Estimated by a model fitted to DFT

[ML-predicted DFT-HSE06] α-quartz silicon(IV) oxide (#154), complex of an oxygen vacancy and a substitutional beryllium impurity at the silicon site: association energy for (Be_{Si}–V_{O})^{••} formed from Be_{Si}^{×} + V_{O}^{••} (isolated defects minus complex) = 2.54 eV
[ML-estimated DFT-HSE06] GaN (gallium mononitride), complex of an iron interstitial defect and a substitutional zirconium impurity at the gallium site: association energy for (Zr_{Ga}–Fe_{i})^{••} formed from Zr_{Ga}^{•} + Fe_{i}^{•} (isolated defects minus complex) = -0.35 eV
[ML-estimated DFT-HSE06] rutile titanium(IV) oxide (#136), complex of a manganese interstitial defect and a substitutional aluminum impurity at the titanium site: association energy for (Al_{Ti}–Mn_{i})^{•••} formed from Al_{Ti}′ + Mn_{i}^{••••} (isolated defects minus complex) = 0.68 eV
[surrogate DFT-HSE06] HfO2 (Pca21), Ca on Hf's site next to Sn on Hf's site: association energy for neutral pair from neutral constituents (isolated defects minus complex) = 0.37 eV
[ML-predicted DFT-HSE06] AlN (aluminium nitride), complex of a nitrogen vacancy and a substitutional tin impurity at the aluminum site: association energy for (Sn_{Al}–V_{N})′ formed from Sn_{Al}′ + V_{N}^{×} (isolated defects minus complex) = 2.95 eV
[ML-predicted DFT-HSE06] GaAs (gallium monoarsenide), complex of a substitutional beryllium impurity at the gallium site and a substitutional aluminum impurity at the gallium site: association energy for p-type limit, E_F = E_v (isolated defects minus complex) = -0.02 eV
[ML-predicted DFT-HSE06] 4H-carborundum, complex of a nickel interstitial defect and an iron interstitial defect: association energy for (Fe_{i}–Ni_{i})^{•} formed from Fe_{i}^{•} + Ni_{i}^{×} (isolated defects minus complex) = 0.55 eV
[ML-DFT-HSE06] HfZrO4 (hafnium zirconate) (#7), complex of a substitutional yttrium impurity at the zirconium site and a substitutional copper impurity at the hafnium site, alloy with ordered site occupancy: association energy for (Cu_{Hf}–Y_{Zr})′′ formed from Cu_{Hf}′ + Y_{Zr}′ (isolated defects minus complex) = 0.26 eV
[ML-DFT-HSE06] zinc-blende InP (F-43m), Cd on In's site next to Nb on In's site: association energy for (Cd_{In}–Nb_{In})^{•} formed from Cd_{In}′ + Nb_{In}^{••} (isolated defects minus complex) = 0.62 eV
[ML-estimated DFT-HSE06] β-Ga2O3 (C2/m), Mn on Ga's site next to Mo on Ga's site: association energy for (Mn_{Ga}–Mo_{Ga})^{×} formed from Mn_{Ga}′ + Mo_{Ga}^{•} (isolated defects minus complex) = 0.5 eV
[ML-DFT-HSE06] zincblende SiGe, complex of a nitrogen interstitial defect and a substitutional boron impurity at the silicon site, alloy with ordered site occupancy: association energy for (B_{Si}–N_{i})′ formed from B_{Si}′ + N_{i}^{×} (isolated defects minus complex) = 0.44 eV
[ML-predicted DFT-HSE06] theta-aluminum(III) oxide (#12), complex of a lithium interstitial defect and a cobalt interstitial defect: association energy for (Co_{i}–Li_{i})^{•••} formed from Co_{i}^{••} + Li_{i}^{•} (isolated defects minus complex) = -0.99 eV
[surrogate DFT-HSE06] bixbyite In2O3 (Ia-3), Hf on In's site next to interstitial Be: association energy for (Hf_{In}–Be_{i})^{•••} formed from Hf_{In}^{•} + Be_{i}^{••} (isolated defects minus complex) = -0.73 eV
[estimated DFT-HSE06] Si (elemental silicon), complex of a lithium interstitial defect and substitutional potassium: association energy for neutral pair from neutral constituents (isolated defects minus complex) = 1.55 eV
[ML-DFT-HSE06] monoclinic zirconium(IV) oxide (#14), complex of a nitrogen interstitial defect and a substitutional silicon impurity at the zirconium site: association energy for (Si_{Zr}–N_{i})′ formed from Si_{Zr}^{×} + N_{i}′ (isolated defects minus complex) = 1.21 eV
[surrogate DFT-HSE06] rhombohedral lanthanum aluminium oxide (#167), complex of a substitutional lutetium impurity at the aluminum site and a substitutional arsenic impurity at the aluminum site: association energy for n-type limit, E_F = E_c (isolated defects minus complex) = 0.22 eV
[estimated DFT-HSE06] 2H-tungsten(IV) selenide, complex of a substitutional titanium impurity at the tungsten site and a substitutional oxygen impurity at the selenium site: association energy for p-type limit, E_F = E_v (isolated defects minus complex) = 0.4 eV
[estimated DFT-HSE06] CdTe (cadmium(II) telluride), complex of a substitutional phosphorus impurity at the tellurium site and a substitutional beryllium impurity at the cadmium site: association energy for (Be_{Cd}–P_{Te})^{•} formed from Be_{Cd}^{×} + P_{Te}^{•} (isolated defects minus complex) = 0.11 eV
[ML-estimated DFT-HSE06] 2H-MoS2 (P63/mmc), Hf on Mo's site next to Zr on Mo's site: association energy for neutral pair from neutral constituents (isolated defects minus complex) = 0.34 eV
[estimated DFT-HSE06] MgO (Fm-3m), Ti on Mg's site next to interstitial vanadium (V, which isn't a vacancy): association energy for (Ti_{Mg}–vanadium_{i})^{•••••} formed from Ti_{Mg}^{••} + vanadium_{i}^{•••} (isolated defects minus complex) = -2.25 eV
[estimated DFT-HSE06] cubic diamond (carbon), complex of a hydrogen interstitial defect and substitutional phosphorus: association energy for neutral pair from neutral constituents (isolated defects minus complex) = 2.38 eV
[estimated DFT-HSE06] tetragonal rutile tin(IV) oxide, complex of a copper interstitial defect and a substitutional nitrogen impurity at the oxygen site: association energy for (N_{O}–Cu_{i})^{••} formed from N_{O}^{×} + Cu_{i}^{••} (isolated defects minus complex) = 0.41 eV